ML-HSE06 hybrid DFT gives the (10-17) surface of Na3TaSeS3 (R3m) (from the bulk band edges) an ionisation energy of 5.6 eV.
ML-r2SCAN meta-GGA predicts that the Li2NiP2O7(100) surface (P2_1) has an ionisation energy of 6.4 eV.
ML-r2SCAN meta-GGA gives one scandium and one yttrium atom with their lattice sites swapped in yttrium scandate (YScO3) (Pm) (charge: 0) an antisite pair formation energy (nearby sites) of 0.7 eV.
ML-r2SCAN meta-GGA predicts that Ba3Sc2S6 (I4/mmm) has a conduction-band effective mass of 0.8 m_0.